Properties predicted by machine learning

ML-r2SCAN+rVV10 gives Ag(001) bonded to TeO₂(100) (remark: this method failed a lab check) a contact angle of 130 degrees.
ML-r2SCAN+rVV10 gives Ir(111) bonded to Ti-terminated Ti₅Si₃(10−11) (remark: this method failed a lab check) a contact angle of 38 degrees.